Estimated by a model fitted to DFT

[estimated r2SCAN+rVV10] P6_3/mmc beryllium(10-11) on a Pm-3m LaMg(100) substrate: work of separation = 2.55 J/m^2
[estimated r2SCAN+rVV10] Fm-3m palladium(111) on a P6/mmm BaAg5(0001) substrate: work of separation = 3 J/m^2
[estimated r2SCAN+rVV10] P63/mcm Sc5Ge3(10-10) on Pna21 ZnCl2(100) (remark: this method failed a lab check: work of separation): work of separation = 2.28 J/m^2
[estimated r2SCAN+rVV10] Pnma NiSi(111) on Fm-3m PbSe(100) (remark: this method failed a lab check: work of separation): work of separation = 1.46 J/m^2